Neural-network predictions for possibly hypothetical materials (not first-principles results)

- Tb₇RhBr₁₂ (space group No. 148): ML-r2SCAN+rVV10 elastic constant C44 12.6 GPa
- BiHfTaO₆ (space group No. 163): ML-r2SCAN elastic constant C44 75.6 GPa